A fitted model's guesses for possibly hypothetical materials

We ran ML-r²SCAN on Ca$_2$B$_6$O$_{11}$ [I$\bar{4}$3d] and found that its predicted bandgap energy is 6.17 eV.